Surrogate-model predictions

surrogate r2SCAN+rVV10 gives Fm-3m Ir2P(111) on P63/m Si3N4(0001) (remark: this method failed a lab check: work of separation) a work of interfacial separation of 3 J/m².